Estimates, from a fitted model

# ML-estimated band gap E_g [eV]; ML-estimated zero-frequency dielectric constant
Rb4Ba3O6 = 2.7, 13.7
Hf0.56Os0.44S2 = 1.0, 19.3
Tm2Nb5Bi3O20 = 3.4, 38.9
Li2ZnSiSe4 = 3.1, 8.0
In1.24Ga0.76FeSe4 = 1.5, 11.3
BaTi0.85Sn0.15S3 = 0.58, 52
Mg0.31Mn0.69SiN2 = 3.7, 11.1
CdTeO5 = 3.0, 9.7
orthorhombic Sr2SnN2 (#64) = 0.67, 16.6
tetragonal Ag2SnHgS4 (#121) = 1.3, 12.4
InAsS3 = 2.0, 26.7
Ga0.2In0.8P = 1.6, 12.2
H6O6SeI2 = 3.3, 7.3
Ca0.85Ba0.15Al2S4 = 4.6, 9.8
Co2Mg2P2O9 = 4.4, 6.9
hexagonal Al2H2Bi2O3Cl8 (#190) = 3.7, 10.8
K3CeTe2Rh3S6 = 0.9, 13.2
Rb3Nb2AsS11 = 2.0, 9.1
Yb0.01Gd1.99O3 = 5.5, 14.3
Na2Hg(SnS3)2 = 2.6, 10.8
Zn2InAgHg2S6 = 1.9, 12.4
Na9Bi13Se24 = 0.62, 62
Ga0.7Cu0.5Se3.3 = 1.4, 11.9
TbNdSeSO = 2.4, 18.1